Estimates for ideal, clean interfaces

[ML-predicted r2SCAN+rVV10] Ta2AlC(0001) on a SrMg(111) substrate: work of separation = 2.81 J/m²
[ML-predicted r2SCAN+rVV10] Nb4AlC3(0001) on a hexagonal GaN(0001)A substrate (remark: this method failed a lab check: work of separation): work of separation = 4.31 J/m²
[ML-predicted r2SCAN+rVV10] SiTe2(10-10) on a WSi2(110) substrate: work of separation = 1.67 J/m²
[ML-predicted r2SCAN+rVV10] Rh2P(111) on a ThO2(111) substrate (remark: this method failed a lab check: work of separation): work of separation = 1.32 J/m²
[ML-predicted r2SCAN+rVV10] triclinic HfZrO4(001) [baddeleyite (001)] on a hexagonal Si3N4(10-10) substrate: work of separation = 2.76 J/m²
[ML-predicted r2SCAN+rVV10] Co2AlSi2(0001) on a LaZn5(10-10) substrate: work of separation = 2.66 J/m²
[ML-predicted r2SCAN+rVV10] PtIn2(111) on a SrAgP(0001) substrate (remark: this method failed a lab check: work of separation): work of separation = 1.23 J/m²
[ML-predicted r2SCAN+rVV10] Pnma Cr3C2(001) on I4/mmm ZrAl3(001): work of separation = 4.28 J/m²